# Machine-learning estimates (not calculations)

Calculations on Ag3AlBa2 in P63/mmc with ML-r²SCAN yield a predicted band-gap energy of 0.0 eV.

Calculations on C15H16INORu in P-1 with ML-r2SCAN+rVV10 yield a predicted band-gap energy of 2.5 eV.